{"formula": "Ca2CdCl6", "sg": "C2/m, #12", "case": "(0 0 1) surface", "xc": "ML-r²SCAN+rVV10", "ionization energy [eV]": 8.24}
{"formula": "AuAlTe2", "sg": "P4_2/m, #84", "case": "(1 2 0) surface", "xc": "ML-r²SCAN+rVV10", "ionization energy [eV]": 5.68}
{"formula": "Mg4Zn12Se15S", "sg": "Cm, #8", "case": "(1 1 -4) surface", "xc": "ML-r²SCAN+rVV10", "ionization energy [eV]": 6.14}
{"formula": "FrTeF5", "sg": "Pbcm, #57", "case": "(0 1 0) surface", "xc": "ML-r²SCAN+rVV10", "ionization energy [eV]": 7.59}
{"formula": "Mg15CoO16", "sg": "R-3m", "case": "(11-23) surface", "xc": "ML-r2SCAN meta-GGA", "ionization energy [eV]": 3.68}
{"formula": "Be7CN6", "sg": "C222, #21", "case": "(3 1 0) surface", "xc": "ML-r2SCAN meta-GGA", "ionization energy [eV]": 5.02}
{"formula": "ordered CaSe0.2S0.8", "sg": "I4/mmm, #139", "case": "(0 0 1) surface", "xc": "ML-r2SCAN meta-GGA", "ionization energy [eV]": 5.00}
{"formula": "Y2P4O13", "sg": "C2/c, #15", "case": "(1 0 0) surface", "xc": "ML-r2SCAN meta-GGA", "ionization energy [eV]": 7.85}
{"formula": "C17H16N2O5", "sg": "Cc, #9", "case": "(0 1 0) surface", "xc": "ML-r2SCAN meta-GGA", "ionization energy [eV]": 5.36}
{"formula": "KNdTe2", "sg": "R-3m, #166", "case": "(10-17) surface", "xc": "ML-r2SCAN meta-GGA", "remark": "4f levels left out", "ionization energy [eV]": 4.59}
{"formula": "LiSi2P3", "sg": "Cmc2_1, #36", "case": "(0 1 0) surface", "xc": "ML-r2SCAN meta-GGA", "ionization energy [eV]": 5.41}
{"formula": "Tl2Ag3As3S9", "sg": "P4_12_12, #92", "case": "(1 0 0) surface", "xc": "ML-r2SCAN meta-GGA", "ionization energy [eV]": 5.54}
{"formula": "Li3LaN2", "sg": "Ia-3, #206", "case": "(1 1 1) surface", "xc": "ML-r2SCAN meta-GGA", "ionization energy [eV]": 2.33}
{"formula": "LiVTeO6", "sg": "P-31c", "case": "(10-12) surface", "xc": "ML-r²SCAN+U+rVV10", "ionization energy [eV]": 7.94}
{"formula": "Na6HF5", "sg": "C2/m, #12", "case": "(1 0 0) surface", "xc": "ML-r2SCAN meta-GGA", "ionization energy [eV]": 5.16}
{"formula": "La3CuAs2Te2", "sg": "Fdd2, #43", "case": "(1 0 0) surface", "xc": "ML-r2SCAN meta-GGA", "ionization energy [eV]": 4.30}
{"formula": "Y2SnBr2", "sg": "R-3m, #166", "case": "(0001) surface", "xc": "ML-r²SCAN+rVV10", "ionization energy [eV]": 4.22}
{"formula": "Sr3ZrSe5", "sg": "Fmmm", "case": "(131) surface", "xc": "ML-r²SCAN+rVV10", "ionization energy [eV]": 4.75}
{"formula": "CdLaScTe4", "sg": "Pnma", "case": "(121) surface", "xc": "ML-r2SCAN meta-GGA", "ionization energy [eV]": 5.34}
{"formula": "WO3", "sg": "Pnma, #62", "case": "(0 1 1) surface", "xc": "ML-r2SCAN meta-GGA", "ionization energy [eV]": 8.73}
{"formula": "FeAsO3", "sg": "R-3, #148", "case": "(11-23) surface", "xc": "ML-r2SCAN meta-GGA", "ionization energy [eV]": 5.70}
{"formula": "BeSe", "sg": "P4_2/mnm, #136", "case": "(1 0 0) surface", "xc": "ML-r2SCAN meta-GGA", "ionization energy [eV]": 6.38}
{"formula": "SrY3HfN5", "sg": "R3m", "case": "(11-20) surface", "xc": "ML-r2SCAN meta-GGA", "ionization energy [eV]": 2.98}
{"formula": "Ba3Gd4O9", "sg": "R32, #155", "case": "(01-12) surface", "xc": "ML-r²SCAN+rVV10", "ionization energy [eV]": 3.96}